Surrogate-model predictions for known or invented materials (not calculations):

crystal & symmetry & case & method & work function [eV] \\
\hline
Ca$_3$Ni$_8$Pd & No. 166 & (01-12)-oriented surface & ML-r2SCAN & 3.4 \\
B$_2$RuZn & No. 62 & (1 0 0)-oriented surface & ML-r2SCAN & 4.5 \\
C$_2$Re$_3$Tc & No. 194 & (11-20)-oriented surface & ML-r2SCAN & 4.8 \\
AlGa2Rh6O12 & P21/m & (10-1) surface & ML-r2SCAN+U & 5.0 \\
NbO$_4$Ru & No. 12 & (1 0 -1)-oriented surface & ML-PBEsol & 5.0 \\
IrMo$_3$Zn & No. 65 & (0 1 0)-oriented surface & ML-PBEsol & 4.6 \\
Sr3AgZn & P21/m & (101) surface & ML-r2SCAN & 2.6 \\
Mo$_3$Nb$_4$Pt & No. 47 & (1 1 2)-oriented surface & ML-r2SCAN & 4.5 \\
AgFe$_2$Ge$_6$Hf$_5$Nb$_{10}$ & No. 107 & (0 0 1)-oriented surface & ML-r2SCAN & 3.6 \\
CaIn$_4$Mg & No. 71 & (1 0 0)-oriented surface & ML-r2SCAN & 3.9 \\
GeSnTe$_3$ & No. 162 & (20-21)-oriented surface & ML-r2SCAN & 4.9 \\
Mo9S11 & P63/m & (10-11) surface & ML-r2SCAN & 5.4 \\